{"compound": "hexagonal CSScY", "space_group": "P63mc", "method": "ML-r²SCAN+rVV10 shifted to the HSE06 gap", "refractive index at 589 nm for light polarized along c": 3.5}
{"compound": "rhombohedral BaNa2SnTe4", "space_group": "R3c", "method": "ML-r²SCAN shifted to the HSE06 gap", "refractive index at 589 nm for light polarized along c": 3.1}
{"compound": "orthorhombic GeO3S", "space_group": "Pnma", "method": "ML-r²SCAN shifted to the HSE06 gap + spin-orbit coupling", "refractive index at 589 nm for light polarized along c": 2.0}
{"compound": "orthorhombic CaGeN2", "space_group": "Pna21", "method": "ML-r²SCAN shifted to the HSE06 gap", "refractive index at 589 nm for light polarized along c": 2.2}
{"compound": "tetragonal Cu2NaO4", "space_group": "I-42d", "method": "ML-r²SCAN shifted to the HSE06 gap", "refractive index at 589 nm for light polarized along c": 3.0}
{"compound": "rhombohedral CaO6Pb2Pt", "space_group": "R-3", "method": "ML-r²SCAN shifted to the HSE06 gap", "refractive index at 589 nm for light polarized along c": 2.8}
{"compound": "monoclinic CeF8H4LaY2", "space_group": "C2/m", "method": "ML-r²SCAN+rVV10 shifted to the HSE06 gap", "refractive index at 589 nm for light polarized along c": 1.7}
{"compound": "K5Pb3As3", "space_group": "Pnma", "method": "ML-r²SCAN+rVV10 shifted to the HSE06 gap", "refractive index at 589 nm for light polarized along c": 3.6}
{"compound": "Si10H14NO5V", "space_group": "P21", "method": "ML-r²SCAN+rVV10 shifted to the HSE06 gap", "refractive index at 589 nm for light polarized along c": 1.9}
{"compound": "HgZnSiSe4", "space_group": "I-4", "method": "ML-r²SCAN shifted to the HSE06 gap", "refractive index at 589 nm for light polarized along c": 2.9}
{"compound": "tetragonal As2Ba3Fe6S12", "space_group": "P41212", "method": "ML-r²SCAN shifted to the HSE06 gap", "refractive index at 589 nm for light polarized along c": 3.5}
{"compound": "K3Li3Zn2Ru2F17", "space_group": "Cm", "method": "ML-r²SCAN shifted to the HSE06 gap", "refractive index at 589 nm for light polarized along c": 1.6}